Machine-learning estimates for real and hypothetical materials.

With ML-r²SCAN, we obtain for Ni2Pd3Au (P4mm) a Fermi-level DOS including spin-orbit effects of 0.83 per eV per atom.